A fitted model's guesses for real and hypothetical materials

1. amorphous Si49La43Y8 oxide: ML-DFT-r2SCAN (remark: a learned potential made the glass) formation energy -3.38 eV/atom
2. amorphous Si44Ti42Mg14 oxide: ML-DFT-r2SCAN (remark: a learned potential made the glass) formation energy -2.95 eV/atom
3. amorphous As90Sr10 oxynitride with 36% N: ML-DFT-r2SCAN (remark: a learned potential made the glass) formation energy -1.34 eV/atom
4. amorphous As52La32Ta13Al3 oxide: ML-DFT-r2SCAN (remark: a learned potential made the glass) formation energy -2.68 eV/atom
5. amorphous ScAlON (25.5 at.% Sc, 18.4 at.% Al, 36.4 at.% O and 19.6 at.% N): ML-DFT-r2SCAN (remark: a learned potential made the glass) formation energy -2.64 eV/atom
6. amorphous Se-Te-Sb-Ge (29 at.% Te, 28 at.% Sb and 12 at.% Ge, balance Se): ML-r2SCAN+D3 (remark: a learned potential made the glass) formation energy -0.08 eV/atom
7. amorphous SiMgON (28.4 at.% Si, 8.5 at.% Mg, 58.7 at.% O and 4.4 at.% N): ML-DFT-r2SCAN (remark: a learned potential made the glass) formation energy -2.75 eV/atom
8. amorphous Te-Se-Ga-Ge (30 at.% Se, 10 at.% Ga and 7 at.% Ge, balance Te): ML-r2SCAN+D3 (remark: a learned potential made the glass) formation energy -0.09 eV/atom
9. amorphous Si-Ti-O (cation ratio Si:Ti = 96:4): ML-DFT-r2SCAN (remark: a learned potential made the glass) formation energy -2.92 eV/atom
10. amorphous aluminum silicon oxide (Al0.82Si0.18O1.59): ML-DFT-r2SCAN (remark: a learned potential made the glass) formation energy -3.08 eV/atom
11. amorphous silicon scandium oxide (Sc/(Si+Sc) = 0.38): ML-DFT-r2SCAN (remark: a learned potential made the glass) formation energy -3.17 eV/atom
12. amorphous Si89Y8Ti3 oxynitride with 17% N: ML-DFT-r2SCAN (remark: a learned potential made the glass) formation energy -2.61 eV/atom
13. amorphous silicon lanthanum oxide (Si0.85La0.15O1.925): ML-DFT-r2SCAN (remark: a learned potential made the glass) formation energy -3.03 eV/atom
14. amorphous Sb35Se65: ML-r2SCAN+D3 (remark: a learned potential made the glass) formation energy -0.15 eV/atom
15. amorphous tantalum silicon oxide (Si/(Ta+Si) = 0.36): ML-DFT-r2SCAN (remark: a learned potential made the glass) formation energy -2.92 eV/atom
16. amorphous Sc80La20 oxynitride with 18% N: ML-DFT-r2SCAN (remark: a learned potential made the glass) formation energy -3.04 eV/atom